Ca2Mg3Nb2FeO11 (Pbca) by ML-r2SCAN meta-GGA => F_vib including zero-point energy at 50 K 67 meV atom⁻¹
Sc5ZnNiPt3 (Im-3, No. 204) by ML-r2SCAN meta-GGA => F_vib including zero-point energy at 50 K 27 meV atom⁻¹